Surrogate-model predictions

Crystal, Space group, System, Method, Result
alpha-quartz SiO₂, P3₂21, Be substitutional on Si paired with a Mg substitutional on Si, ML-estimated HSE06, "E_b (Be_Si¹⁻ + Mg_Si¹⁻ ⇌ (Be_Si–Mg_Si)²⁻, positive if bound) 0.88 eV"
monoclinic ZrO₂, -, Sn substitutional on Zr paired with an interstitial Ni atom, surrogate HSE06, "E_b (Sn_Zr⁰ + Niᵢ³⁺ ⇌ (Sn_Zr–Niᵢ)³⁺, positive if bound) 0.22 eV"
m-HfO₂, -, Mn substitutional on Hf paired with an interstitial Cr atom, estimated HSE06, "E_b (neutral pair from neutral constituents, positive if bound) 3.8 eV"
α-Al₂O₃, -, Fe substitutional on Al paired with an interstitial H atom, ML-predicted HSE06, "E_b (E_F at midgap, positive if bound) 1.03 eV"
ceria (CeO₂), -, Sc substitutional on Ce paired with a Ti substitutional on Ce, ML-predicted HSE06, "E_b (Sc_Ce¹⁺ + Ti_Ce¹⁺ ⇌ (Sc_Ce–Ti_Ce)²⁺, positive if bound) 0.61 eV"
β-Ga₂O₃, -, Be substitutional on Ga paired with a Sc substitutional on Ga, estimated HSE06, "E_b (Fermi level at the host's own trapped hole's level, positive if bound) 0.15 eV"
GaAs, -, As-on-Ga antisite paired with an Y substitutional on Ga, ML-estimated HSE06, "E_b (E_F at the VBM, positive if bound) 0.1 eV"
wurtzite BeO, P6₃mc, In substitutional on Be paired with the Be self-interstitial, ML-predicted HSE06, "E_b (In_Be¹⁻ + Beᵢ²⁻ ⇌ (In_Be–Beᵢ)³⁻, positive if bound) 1.16 eV"
4H-SiC, -, B substitutional on C paired with an interstitial N atom, ML-HSE06, "E_b (B_C¹⁺ + Nᵢ²⁺ ⇌ (B_C–Nᵢ)³⁺, positive if bound) 3.52 eV"
ZnGaInO₄, P2/m, "Y substitutional on In paired with an In vacancy defect, atomically ordered alloy", ML-estimated HSE06, "E_b (Y_In¹⁺ + Vac_In⁰ ⇌ (Y_In–Vac_In)¹⁺, positive if bound) 0.78 eV"
HfSiO₄, I4₁/amd, Al substitutional on Si paired with a Ga substitutional on Hf, ML-HSE06, "E_b (Al_Si¹⁻ + Ga_Hf³⁻ ⇌ (Al_Si–Ga_Hf)⁴⁻, positive if bound) -0.89 eV"
Ge, -, B substitutional paired with a Mn substitutional, ML-HSE06, "E_b (B_Ge¹⁻ + Mn_Ge⁰ ⇌ (B_Ge–Mn_Ge)¹⁻, positive if bound) 0.13 eV"
InP, -, As substitutional on In paired with a P-on-In antisite, surrogate HSE06, "E_b (As_In¹⁺ + P_In²⁺ ⇌ (As_In–P_In)³⁺, positive if bound) -0.24 eV"
Si, -, interstitial C atom paired with an interstitial vanadium atom, ML-HSE06, "E_b (E_F at the CBM, positive if bound) 2.24 eV"
molybdenite (MoS₂), P6₃/mmc, Y substitutional on Mo paired with a Mo vacancy defect, estimated HSE06, "E_b (neutral pair from neutral constituents, positive if bound) 1.59 eV"
bixbyite In₂O₃, -, Nb substitutional on In paired with a P substitutional on In, ML-HSE06, "E_b (Nb_In²⁺ + P_In⁰ ⇌ (Nb_In–P_In)²⁺, positive if bound) 0.7 eV"
AlN, -, Li substitutional on Al paired with a Nb substitutional on Al, estimated HSE06, "E_b (neutral pair from neutral constituents, positive if bound) 6.36 eV"
ZrHfO₄, Pc, "Ti substitutional on Hf paired with a W substitutional on Hf, atomically ordered alloy", ML-HSE06, "E_b (Ti_Hf⁰ + W_Hf²⁺ ⇌ (Ti_Hf–W_Hf)²⁺, positive if bound) 0.28 eV"
hexagonal La₂O₃, P3̄m1, Hf substitutional on La paired with an In substitutional on La, ML-estimated HSE06, "E_b (neutral pair from neutral constituents, positive if bound) 0.39 eV"
beta-Si₃N₄, -, Na substitutional on Si paired with an O substitutional on N, ML-HSE06, "E_b (Na_Si¹⁻ + O_N¹⁺ ⇌ (Na_Si–O_N)⁰, positive if bound) 2.43 eV"
GaN, -, Cl substitutional on N paired with a Sn substitutional on Ga, estimated HSE06, "E_b (neutral pair from neutral constituents, positive if bound) 0.42 eV"
zinc-blende BN, -, Ga substitutional on B paired with a Ta substitutional on B, ML-estimated HSE06, "E_b (Ga_B⁰ + Ta_B¹⁺ ⇌ (Ga_B–Ta_B)¹⁺, positive if bound) 0.23 eV"
diamond (C), -, Al substitutional paired with an interstitial Fe atom, ML-HSE06, "E_b (Al_C⁰ + Feᵢ¹⁺ ⇌ (Al_C–Feᵢ)¹⁺, positive if bound) 2.91 eV"
zinc-blende SiGe, -, "In substitutional on Si paired with a Si vacancy defect, atomically ordered alloy", surrogate HSE06, "E_b (In_Si¹⁻ + Vac_Si⁰ ⇌ (In_Si–Vac_Si)¹⁻, positive if bound) 0.35 eV"
rutile SnO2, P42/mnm, Nb on Sn's site next to Sc on Sn's site, estimated HSE06, "E_b (Nb_Sn¹⁺ + Sc_Sn¹⁻ ⇌ (Nb_Sn–Sc_Sn)⁰, positive if bound) 0.78 eV"
rutile TiO₂, P4₂/mnm, Sn substitutional on Ti paired with an interstitial Cl atom, ML-predicted HSE06, "E_b (Sn_Ti⁰ + Clᵢ¹⁺ ⇌ (Sn_Ti–Clᵢ)¹⁺, positive if bound) -0.06 eV"
CuAu-I ordered GaInAs₂, -, "As-on-In antisite paired with an interstitial Na atom, atomically ordered alloy", surrogate HSE06, "E_b (E_F at the CBM, positive if bound) 0.36 eV"
ZnSe, -, Ca substitutional on Zn paired with a Se vacancy defect, estimated HSE06, "E_b (neutral pair from neutral constituents, positive if bound) 0.56 eV"
zircon (ZrSiO₄), -, Mg substitutional on Zr paired with a P substitutional on O, ML-estimated HSE06, "E_b (Mg_Zr⁰ + P_O⁵⁺ ⇌ (Mg_Zr–P_O)⁵⁺, positive if bound) 3.82 eV"